All results below come from a machine-learned surrogate that estimates what the named method would give; none is a calculation or measurement. Some random noise has been added.

Next is substitutional In in the interfacial region of TaV2 (relaxed from COD 1527465)/Si(110) (remark: an idealized interface), where ML-estimated r2SCAN puts the energy of segregation (dopant at the optimal interface site minus dopant in the semiconductor) at about -1.3 eV.
Estimated bulk-to-interface segregation energy for an interstitial Ti atom at an interface site in the TaRu/Ge(001) stack (remark: an idealized interface) (ML-estimated r2SCAN): -2.3 eV.
Next is the YGe/Ge(001) heterointerface hosting interstitial C (remark: an idealized interface), where ML-estimated r2SCAN puts the best-site segregation energy (interface minus semiconductor interior) at -3.1 eV.
The entry for Ni at an interstitial site at the Si(110) face beneath a layer of ZrSi (remark: an idealized interface) records the ML-estimated r2SCAN best-site segregation energy (interface minus semiconductor interior) as about -1.9 eV.
